Calculated results with some random noise added

compound	symmetry	case	theory	remark	result
beta-Ga2O3	C2/m	aluminum in place of one gallium atom next to tin in place of one gallium atom	approximate HSE06	-	binding energy (Fermi level at the conduction band's bottom) -0.27 eV
zinc-blende ZnTe	-	Zn vacancy and the H_i defect on neighbouring sites	approximate HSE06	-	energy released by the reaction v_Zn(-2) + H_i(+1) → v_Zn–H_i(-1) 1.09 eV
wurtzite GaN	P63mc	Be_Ga-F_N complex	approximate HSE06	-	E_B (neutral) 3.18 eV
Sc2O3	Ia-3	Ge migration by the interstitial mechanism, bixbyite, charge 0	approximate r2SCAN	-	diffusion barrier (in all three dimensions) 1.46 eV
zinc-blende InP	-	substitutional Sn on the In site immediately neighbouring substitutional P on the In site	approximate HSE06	-	+2/+1 ionization level above the VBM 0.57 eV
alpha-SnO	-	F at a site normally held by O as a nearest neighbour of In occupying one Sn site	approximate HSE06	-	binding energy for all-neutral constituents 1.6 eV
SiGe, ordered as zinc blende (the real alloy is random)	-	N on interstitial sites with charge -1	approximate r2SCAN	-	migration energy (in all three dimensions) 0.87 eV
zinc-blende GaAs	-	nearest-neighbour pair of In at a site normally held by Ga and one N atom in place of a host As atom	approximate HSE06	-	fixed-charge binding energy (q = 0) -0.18 eV
Al2O3	-	Fe(i) carrying total charge +3, θ-phase, unpaired electrons: 5	approximate r2SCAN	-	hopping barrier for long-range diffusion (along [0 1 0]) 1.44 eV
α-quartz GeO2	-	Al at a site normally held by Ge paired with an extra H atom between lattice sites at nearest-neighbour distance	approximate HSE06	-	thermodynamic +1/0 level above the valence band 0.77 eV
β-Si3N4	-	C replacing a Si atom paired with an extra, interstitial H atom	approximate HSE06	-	transition level above valence band (+1/-1) 2.97 eV
monoclinic HfO2	P21/c	Sr_Hf-H_i complex	approximate HSE06	the host may rearrange around Sr_Hf(0)	binding energy in the neutral charge state 4.42 eV
bixbyite In2O3	-	W substituting for In paired with an extra H atom between lattice sites at nearest-neighbour distance	approximate HSE06	-	+4/+3 thermodynamic level (from VBM) 1.97 eV
orthorhombic Si2N2O	-	nearest-neighbor pair of substitutional C on the N sublattice and Al in place of one Si atom	approximate HSE06	the host may rearrange around Al_Si–C_N(+2)	location of ε(+2/0) above the valence band edge 0.6 eV
monoclinic ZrO2	P21/c	Sr at a site normally held by Zr with the C_O substitutional defect as its nearest neighbour	approximate HSE06	C_O–Sr_Zr(+4) is lower with its parts further apart; the host may rearrange around C_O–Sr_Zr(+4); C_O–Sr_Zr(+4) may not be converged	position of the +4/+2 level above the VBM 3.14 eV
bulk 2H-MoS2	-	+1 state of Na on interstitial sites	approximate HSE06	r2SCAN's barrier changed by -0.16 eV from the smaller supercell to the larger, so it may not be converged in the cell's size	migration barrier (within the (0 0 1) plane) 1.06 eV
GaSb	-	H on interstitial sites in charge state +1, zinc-blende	approximate r2SCAN	-	hopping barrier for long-range diffusion (in all three dimensions) 0.44 eV
SiC	P63mc	P migration by the interstitial mechanism, 4H, charge +3	approximate r2SCAN	-	rate-limiting migration barrier (within the (0 0 1) plane) 1.55 eV
InGaZnO4	-	interstitial Be atoms, q = +2, ordered crystalline	approximate r2SCAN	-	hopping barrier for long-range diffusion (along [0 1 0]) 1.34 eV
α-quartz SiO2	-	C on the O sublattice immediately neighbouring the C_Si substitutional defect	approximate HSE06	C_O–C_Si(+4) may not be converged; the host may rearrange around C_O–C_Si(+4)	association energy for C_O(+2) + C_Si(+1) + h⁺ → C_O–C_Si(+4) 3.26 eV
Cu	Fm-3m	vacancy-mediated Ru diffusion, fcc, on Cu's site, paired with a vacancy of Cu	approximate r2SCAN	-	long-range migration barrier (in all three dimensions) 1.46 eV
BN	F-43m	vacant N site adjacent to the C_N substitutional defect	approximate HSE06	C_N–v_N can rearrange into a lower defect	-1/-2 ionization level above the VBM 5.56 eV
cubic BAs	F-43m	B vacancy next to a single As atom replacing B	approximate HSE06	-	complex binding energy with E_F at the conduction band's bottom 1.49 eV
tetragonal SrTiO3	I4/mcm	Sc on Ti's site next to Sc on Ti's site	approximate HSE06	sensitive to the host's soft mode; the perfect host can distort, which the reference lacks	ε(0/-2) − E_V 0.91 eV